Calculated results with some random noise added

V(O)-C(O) in monoclinic hafnia (No. 14) was studied in approximate HSE06 hybrid DFT (remark: at or just beyond a band edge in HSE06), where its transition level above valence band (-2/-3) equals 5.74 eV.

Ca on Ga's site next to In on Ga's site in β-Ga2O3 (C2/m) was studied in approximate HSE06 hybrid DFT, where its transition level above valence band (+1/0) equals 0.41 eV.

Zn(Al)-O(N) in wurtzite aluminum nitride (No. 186) was studied in approximate HSE06 hybrid DFT, where its transition level above valence band (+1/0) equals 0.35 eV.

F(i)-Li(Ga) in hexagonal gallium(III) nitride was studied in approximate HSE06 hybrid DFT (remark: Li_Ga–F_i(0) can rearrange into a lower defect; Li_Ga–F_i can rearrange into a lower defect), where its transition level above valence band (0/-1) equals 1.29 eV.